# ML estimates for real and hypothetical materials (not first-principles results)

Q: What does ML-DFT-r2SCAN give for ScCu2 (Imma)?
A: The resistivity at 300 K is 21.7 μΩ cm.

Task: estimate the ML-r²SCAN+rVV10 result for a (201)-oriented monoclinic BaGaAs surface (C2/m).
Answer: surface energy 0.67 J/m²

Q: What does ML-r²SCAN+rVV10 give for a (0001)-oriented trigonal Sr2V3O9Br surface (P-3)?
A: The surface energy is 0.28 J/m².

Task: estimate the ML-DFT-r2SCAN result for cubic Na4Al3Ti3O12Cl (P-43n).
Answer: hole mass 25.8 m_e

Task: estimate the ML-DFT-r2SCAN result for La3YIn2 (Pmc21).
Answer: plasma frequency 1.74 eV

Q: What does ML-r²SCAN+rVV10 give for a film of tetragonal SnO(001) on cubic Cu2O(111) (remark: this method failed a lab check)?
A: The work of separation is 0.99 J/m².

Task: estimate the ML-r²SCAN with hybrid band edges result for a-Nb0.6Zr0.4O1.4N0.6 on top of 1L MoTe2 (remark: a learned potential made the glass; this method failed a lab check).
Answer: electron barrier -0.10 eV

Q: What does ML-DFT-HSE06 give for rhombohedral RbLuO2 (R-3m) (remark: without LO-TO splitting)?
A: The top optical phonon is 501 cm⁻¹.

Q: What does ML-DFT-HSE06 give for monoclinic RbSr2Bi3Mo2O15 (P21)?
A: The predicted band gap is 1.85 eV.

Task: estimate the ML-r²SCAN with HSE06's shift result for non-crystalline Si26.2Li7Zr3.7O63.2 (remark: a learned potential made the glass; this method failed a lab check).
Answer: predicted Tauc gap 6.04 eV

Task: estimate the ML-DFT-HSE06 result for orthorhombic CsAlMo2P2S12 (Fdd2).
Answer: electronic permittivity 4.60

Q: What does ML-DFT-r2SCAN give for amorphous Hf71Si29 oxide (remark: a learned potential made the glass)?
A: The static dielectric constant is 13.2.

Task: estimate the ML-HSE06 with spin–orbit coupling result for the In0.375Ga0.625As0.0625Sb0.9375/ZnS1−xTex (x = 0.4375) heterojunction grown on InP(001) (remark: this method failed a lab check).
Answer: electron barrier from the first layer into the second 0.27 eV

Q: What does ML-DFT-HSE06 give for triclinic NbSi7O16 (P1)?
A: The predicted band gap is 2.38 eV.

Q: What does ML-DFT-HSE06 give for BaMg6In2Ag4Te12 (I-4)?
A: The predicted band gap is 1.98 eV.

Task: estimate the ML-DFT-r2SCAN result for an isolated Au solute atom in hexagonal Hf (P63/mmc).
Answer: heat of solution from its element -0.46 eV